Machine-learning estimates, not calculations

Crystal, Theory, Remark, Work of separation [J/m²]
orthorhombic KO (110)/rhombohedral NaRhO2 (10-14) interface, ML-predicted r2SCAN+rVV10, -, 0.9
rhombohedral Sb (0001)/cubic ZnTe (110) interface, ML-predicted r2SCAN+rVV10, this method failed a lab check: work of separation, 0.2